Machine-learning estimates, not calculations

[surrogate r2SCAN+rVV10] P63/mmc La(0001) on P63/mmc Mo2GaC(0001): work of separation per unit area = 3.46 J/m2
[surrogate r2SCAN+rVV10] rhombohedral RbTmS2(0001) on a trigonal MgO2H2(0001) substrate: work of separation per unit area = 0.2 J/m2
[surrogate r2SCAN+rVV10] Fm-3m Yb(111) on Pnma Cd2GeAs4(100) (remark: this method failed a lab check: work of separation): work of separation per unit area = 1.91 J/m2
[surrogate r2SCAN+rVV10] AgMg(110) on BeAl2O4(100) (olivine structure) (remark: this method failed a lab check: a work of adhesion's change between two substrates): interface separation energy = 1.97 J/m2